ML estimates (not calculations):

Crystal & Symmetry & Functional & Predicted band gap [eV] \\
\hline
triclinic Al$_{3}$NbO$_{6}$ & P1 & ML-r2SCAN & 1.4 \\
rhombohedral Ra$_{2}$PtSe & R$\bar{3}$m & ML-r2SCAN & 2.0 \\
Cr7In7W2O48 & R3 & ML-r2SCAN+U & 1.2 \\
monoclinic BeCsCl$_{6}$ & C2/m & ML-r2SCAN+U+rVV10 & 1.4 \\